Source of all values: a machine-learned model estimating the named method's output, not calculations or measurements. Some random noise has been added.

Modelling the As_Si substitutional defect sitting between the erbium film and the silicon(001) surface (remark: an idealized interface) with estimated DFT-r2SCAN, one finds that the interfacial segregation energy is -1.3 eV.
Next is an O_Sb-Pdᵢ pair in zincblende gallium(III) antimonide, where estimated DFT-HSE06 puts the binding energy (neutral defects, > 0 is attractive) at 0.9 eV.
As for an interstitial Fe atom at an interface site in the yttrium/germanium(001) stack (remark: an idealized interface), the segregation energy (energy change on moving the dopant from inside the semiconductor to its most stable interface site) with estimated DFT-r2SCAN comes out at -1.7 eV.
For interstitial C sitting between the thallium (hcp) film and the germanium(111) surface (remark: an idealized interface), the interface segregation energy expected from estimated DFT-r2SCAN is about -1.10 eV.
If estimated DFT-HSE06 is used for Fe(Sn)–Hfᵢ in tetragonal stannous oxide, the resulting binding energy of the complex (neutral defects, positive if bound) is 1.4 eV.
Our estimated DFT-HSE06 estimate of the binding energy (positive if they attract) (between neutral defects) for the (Ag_Si + Co_Si) complex in Si is 0.15 eV.
Density functional theory with estimated DFT-r2SCAN puts the segregation energy (minimum dopant energy over interface sites minus its energy within the semiconductor) for an extra S atom between lattice sites sitting between the Hf3Si2 film and the silicon(001) surface (remark: an idealized interface) at -1.3 eV.
Applied to interstitial Nb at the boundary between silicon(110) and a film of erbium (hcp) (remark: an idealized interface), estimated DFT-r2SCAN gives the segregation energy per atom (most stable interface position minus a position inside the semiconductor) as about -3.1 eV.
For the binding energy (positive if they attract) (between neutral defects) for the Re$_\text{Al}$–Mn$_\text{i}$ complex in alpha-alumina, the estimated DFT-HSE06 value is about 2.0 eV.
Going by estimated DFT-r2SCAN, the relaxed work of adhesion for a film of tungsten(110) on hafnium oxide (-111) (baddeleyite structure) with P at a coverage of 0.50 ML at the interface (remark: not checked against measurements) should be 0.53 J/m².
Estimated DFT-r2SCAN | Be on a host lattice site where ditantalum silicide meets silicon(001) (remark: an idealized interface) | best-site segregation energy (interface minus semiconductor interior) | -2.5 eV
For the indium/germanium(111) heterointerface hosting the Cr_i defect (remark: an idealized interface), the estimated DFT-r2SCAN dopant segregation energy (positive if the dopant prefers the semiconductor interior to every interface site) is -1.5 eV.
With exchange and correlation described by estimated DFT-HSE06, the interstitial detachment energy (cost of moving the added interstitial far from the cluster, all species neutral) for interstitial Ta added to a single InV defect in Ge (germanium) is about 2.7 eV.
The value we adopt for the estimated DFT-HSE06 pair binding energy (positive means attraction) for neutral pair from neutral constituents of a substitutional Ba impurity at the Ti site adjacent to the Al interstitial (Ba_Ti–Al_i) in rutile (titanium dioxide) is 4.5 eV.
The relaxed work of adhesion that estimated r²SCAN+rVV10 assigns to a layer of rhodium(001) on a substrate of titanium dioxide (110) (rutile structure) with C at a dose of 8.5e14 cm^-2 sandwiched between them (remark: this method failed a lab check: a work of adhesion's change between two substrates) is about 1.32 J/m².
If estimated DFT-HSE06 is used for Pt_i–Pt_i in diamond-cubic germanium (Fd-3m, #227), the resulting pairing energy (positive if bound) for neutral defects is 0.9 eV.
The short answer is that the estimated DFT-HSE06 binding energy (neutral pair from neutral constituents, positive if bound) for a complex of Si incorporated on the N sublattice and Li in an interstitial position in wurtzite AlN is 3.5 eV.
